Estimates from a network trained on simulations (not calculations):

Formula; Symmetry; Functional; Result
Sr₄Au₃Zn; P4/mmm; ML-DFT (r2SCAN); ρ0λ product 12.7 ×10⁻¹⁶ Ω m²
Y2AlAs2; Immm; ML-DFT (r2SCAN); r.m.s. Fermi speed 5.91 ×10⁵ m/s
Sr₂YNb₄AsS₉; P2₁; ML-DFT (r2SCAN); universal anisotropic index 0.86
La₃RuAl₃As₂; P6̄2m; ML-DFT (r2SCAN); universal anisotropic index 1.04